IrTi4N3 (space group P6_3/mmc) by ML-r2SCAN => shear modulus G 125 GPa
P in Al at 650 K by ML-r2SCAN => intergranular segregation free energy -0.58 eV
Ir6Sn5B2 (space group P-62m) by ML-r2SCAN => direction-averaged coefficient of linear thermal expansion (CLTE) at room temperature 8.6 ×10⁻⁶ K⁻¹
Mg(0001) on YAlO3(100) (orthorhombic perovskite structure) by ML-r²SCAN+rVV10 (remark: this method failed a lab check) => interfacial work of separation 1.02 J m⁻²
AcIn2CsBr6 (space group R3) by ML-r²SCAN+rVV10 => electron band mass 1.25 m0
Y2Si3O3N4 (space group P2_1) by ML-r²SCAN and r²SCAN+rVV10 => electronic part of the relative permittivity (ε_el) 4.18
VSr2N3 (space group C2/c), Si-on-vanadium substitution by ML-HSE06 (remark: further charges may be stable) => (-1/0) level relative to the valence band maximum 0.53 eV
Cu5Ge8BiS5O7 (space group P-1), Ge vacancy defect, at the chemical potential limit most favorable to the defect by ML-r²SCAN+rVV10 with HSE06 band edges (remark: further charges may be stable) => formation energy (E_F = E_g/2) 0.75 eV
Cs5NiO4 (space group Pbca), neutral Ni vacancy, Ni-rich by ML-r2SCAN => E_f 2.32 eV
Al4Ba5O10F2 (space group C2/c), (10-1) surface plane, from the bulk band edges by ML-r2SCAN => ionization energy 4.57 eV
GaScS2 (space group R-3m), S-on-Sc antisite, at the chemical potential limit most favorable to the defect by ML-r²SCAN+rVV10 with HSE06 band edges (remark: further charges may be stable) => formation energy (E_F = E_g/2) 1.54 eV
a-PO1.52N0.65/GaP stack by ML-r²SCAN with hybrid band edges (remark: a learned potential made the glass; this method failed a lab check) => electron tunneling barrier 3.44 eV
TiN (110)/ML ZrS3 junction by ML-r²SCAN+rVV10 with HSE06 band edges (remark: this method failed a lab check) => Schottky barrier Φ_n 0.20 eV
amorphous B79Zr21 by ML-r2SCAN (remark: a learned potential made the glass) => ρ 5.53 g/cm^3
Hf3ZrC4 (space group Pm-3m) by ML-PBEsol => resistivity ρ at 300 K 14.3 μΩ·cm
Rb2Mg2O3 (space group P21/m) by ML-r2SCAN => optical dielectric constant calculated with r2SCAN 2.96